# A fitted model's guesses for possibly hypothetical materials

According to ML-r2SCAN, Ti2Zn2FeGe2 (P4/mmm) has a volume of 14.8 Å³ per atom.